Machine-learning estimates, not calculations

B2 NdHg (110) deposited on stannite-type Ag2ZnSnS4 (001)
functional: surrogate r2SCAN+rVV10
remark: this method failed a lab check: work of separation
work of interfacial separation: 1.66 J/m^2

hexagonal V2AlC (10-10) deposited on orthorhombic Y3Ge5 (010)
functional: surrogate r2SCAN+rVV10
work of interfacial separation: 1.83 J/m^2

defect chalcopyrite ZnIn2Se4 (100) deposited on orthorhombic perovskite BaTiO3 (100)
functional: surrogate r2SCAN+rVV10
work of interfacial separation: 0.31 J/m^2

orthorhombic Ag3Sn (001) deposited on tetragonal Na2HgO2 (001)
functional: surrogate r2SCAN+rVV10
remark: this method failed a lab check: work of separation
work of interfacial separation: 0.44 J/m^2

Cu (111)/Ti-ended 211 MAX-type Ti2AlN (0001)
functional: surrogate r2SCAN+rVV10
remark: this method has passed no lab check, and failed one on pairs that react
work of separation (WoS): 4.46 J/m^2

TaN (10-10) [P-6m2] deposited on bct In (001)
functional: surrogate r2SCAN+rVV10
work of interfacial separation: 1.15 J/m^2

NiAl (110)/lithium niobate-type LiTaO3 (10−10)
functional: surrogate r2SCAN+rVV10
remark: this method failed a lab check: a work of adhesion's change between two substrates
work of separation (WoS): 1.02 J/m^2

face-centered cubic Pb (111) deposited on hexagonal Mg (10-11)
functional: surrogate r2SCAN+rVV10
work of interfacial separation: 1.26 J/m^2

I4/mcm Zr2Ni(110) on Pm-3m YMg(110)
functional: surrogate r2SCAN+rVV10
work of interfacial separation: 2.44 J/m^2

trigonal Nd2O2S (0001) deposited on tetragonal AgGaSe2 (101)
functional: surrogate r2SCAN+rVV10
work of interfacial separation: 0.55 J/m^2

cubic SrHg (111) deposited on hexagonal WSe2 (0001)
functional: surrogate r2SCAN+rVV10
remark: this method failed a lab check: work of separation
work of interfacial separation: 0.83 J/m^2

cubic TiIr3 (110) deposited on orthorhombic La2TiO5 (100)
functional: surrogate r2SCAN+rVV10
remark: this method failed a lab check: work of separation
work of interfacial separation: 2.44 J/m^2

tetragonal W2B (101) deposited on tetragonal GeO2 (100)
functional: surrogate r2SCAN+rVV10
remark: this method failed a lab check: work of separation
work of interfacial separation: 2.53 J/m^2

face-centered cubic Rh (110) deposited on monoclinic ZnSiO3 (100)
functional: surrogate r2SCAN+rVV10
remark: this method failed a lab check: work of separation
work of interfacial separation: 1.77 J/m^2

P63/mmc Tm(0001) on Pm-3n Cr3Si(111)
functional: surrogate r2SCAN+rVV10
work of interfacial separation: 3.86 J/m^2

orthorhombic inverse perovskite Sr3SiO (100) deposited on rhombohedral Ba3W2O9 (01-12)
functional: surrogate r2SCAN+rVV10
work of interfacial separation: 0.76 J/m^2

rhombohedral YOF (0001) deposited on trigonal SnSe2 (0001)
functional: surrogate r2SCAN+rVV10
work of interfacial separation: 0.38 J/m^2

P42/n Zr3Ge(100) on I4/mmm NbGa3(001)
functional: surrogate r2SCAN+rVV10
work of interfacial separation: 3.25 J/m^2

P63/mmc Ti2InN(0001) on P63/mmc K3Bi(10-10)
functional: surrogate r2SCAN+rVV10
remark: this method failed a lab check: work of separation
work of interfacial separation: 1.08 J/m^2

cubic ZrIr3 (110) deposited on orthorhombic Ti3B4 (001)
functional: surrogate r2SCAN+rVV10
work of interfacial separation: 5.15 J/m^2

orthorhombic Ta5B6 (010) deposited on rhombohedral BaSiF6 (10-10)
functional: surrogate r2SCAN+rVV10
remark: this method failed a lab check: work of separation
work of interfacial separation: 0.45 J/m^2

orthorhombic Sr2Si (001) deposited on trigonal PtS2 (0001)
functional: surrogate r2SCAN+rVV10
work of interfacial separation: 1.07 J/m^2

Cu3Au-type NbIr3 (110) deposited on pyrochlore-type La2Zr2O7 (110)
functional: surrogate r2SCAN+rVV10
remark: this method failed a lab check: work of separation
work of interfacial separation: 1.69 J/m^2

F-43m GaAs(110) on Pm-3m CsPbF3(110)
functional: surrogate r2SCAN+rVV10
work of interfacial separation: 0.51 J/m^2

cubic PbSe (110) deposited on cubic InAs (110)
functional: surrogate r2SCAN+rVV10
work of interfacial separation: 0.91 J/m^2

tetragonal MnAl (201) deposited on monoclinic MoO2 (010)
functional: surrogate r2SCAN+rVV10
work of interfacial separation: 2.48 J/m^2

cubic Na2S (110) deposited on monoclinic ZrS3 (001)
functional: surrogate r2SCAN+rVV10
work of interfacial separation: 0.33 J/m^2

zircon-type ZrSiO4 (100) deposited on rhombohedral Al4C3 (0001)
functional: surrogate r2SCAN+rVV10
work of interfacial separation: 0.99 J/m^2

Pnma Sr2Ge(100) on R-3 NiTiO3(10-11)
functional: surrogate r2SCAN+rVV10
work of interfacial separation: 1.93 J/m^2

C49 ZrSi2 (021) deposited on cubic Co2MnSi (110)
functional: surrogate r2SCAN+rVV10
work of interfacial separation: 3.25 J/m^2

Rh (111)/wurtzite-type AlN (10−10)
functional: surrogate r2SCAN+rVV10
remark: this method failed its lab check
work of separation (WoS): 2.85 J/m^2

face-centered cubic Au (100) deposited on cubic NbO (110)
functional: surrogate r2SCAN+rVV10
work of interfacial separation: 2.28 J/m^2